Estimates from a network trained on simulations for possibly hypothetical materials:

With ML-r2SCAN+rVV10 shifted to the HSE06 gap, we obtain for ordered RbBr0.5I0.5 in R-3m, no. 166 a c-axis refractive index at 589 nm of 1.7.
Calculations on ordered Mg0.75Cd2.25Te7S2As2 in P1, no. 1 with ML-r2SCAN+rVV10 shifted to the HSE06 gap yield a c-axis refractive index at 589 nm of 3.7.